Surrogate-model predictions

Q: What does surrogate r2SCAN+rVV10 give for Fm-3m Co2MnSn(111) on F-43m SiC(110) (remark: this method failed a lab check: work of separation)?
A: The work of separation per unit area is 3.79 J/m^2.

Q: What does surrogate r2SCAN+rVV10 give for TiGa3(112) on top of SrMoO4(101) (remark: this method failed a lab check: work of separation)?
A: The work of separation per unit area is 0.66 J/m^2.

Q: What does surrogate r2SCAN+rVV10 give for P-6m2 TaN(10-10) on Pm-3m MgPd(110)?
A: The work of separation per unit area is 1.79 J/m^2.

Q: What does surrogate r2SCAN+rVV10 give for Ba3P2O8(0001) on top of LaSF(001)?
A: The work of separation per unit area is 0.3 J/m^2.

Task: estimate the surrogate r2SCAN+rVV10 result for Ti2GaN(10-10) on top of Cu(110).
Answer: work of separation per unit area 1.98 J/m^2

Task: estimate the surrogate r2SCAN+rVV10 result for TiAl3(001) on top of CoSi(100).
Answer: work of separation per unit area 3.57 J/m^2

Task: estimate the surrogate r2SCAN+rVV10 result for Fd-3m NdMg2(111) on Cmcm DyCl3(001) (remark: this method failed a lab check: work of separation).
Answer: work of separation per unit area 1.15 J/m^2

Q: What does surrogate r2SCAN+rVV10 give for AgCoO2(10-10) on top of AlSb(110)?
A: The work of separation per unit area is 1.45 J/m^2.

Q: What does surrogate r2SCAN+rVV10 give for Mn5Ge3(10-10) on top of YAg(100)?
A: The work of separation per unit area is 2.81 J/m^2.

Task: estimate the surrogate r2SCAN+rVV10 result for V2B3(010) on top of ZrGe2(010).
Answer: work of separation per unit area 4.12 J/m^2

Q: What does surrogate r2SCAN+rVV10 give for YGe(010) on top of CaCd2P2(10-11) (remark: this method failed a lab check: work of separation)?
A: The work of separation per unit area is 1.44 J/m^2.

Task: estimate the surrogate r2SCAN+rVV10 result for CoSi(100) on top of TiGa3(001).
Answer: work of separation per unit area 3.21 J/m^2

Task: estimate the surrogate r2SCAN+rVV10 result for Co2MnSi(110) on top of MnSb(10-10).
Answer: work of separation per unit area 2.78 J/m^2

Q: What does surrogate r2SCAN+rVV10 give for Al(001) on C-ended W2C(110) (ζ-Fe2N structure) (remark: this method has passed no lab check, and failed one on pairs that react)?
A: The interface separation energy is 2.68 J/m^2.

Q: What does surrogate r2SCAN+rVV10 give for Mo(100) on top of InGaP2(112) [zincblende (110)] (remark: this method failed a lab check: work of separation)?
A: The work of separation per unit area is 3.58 J/m^2.

Q: What does surrogate r2SCAN+rVV10 give for P4132 Ta3Al2C(100) on Fd-3m Lu2Ti2O7(100) (remark: this method failed a lab check: work of separation)?
A: The work of separation per unit area is 2.09 J/m^2.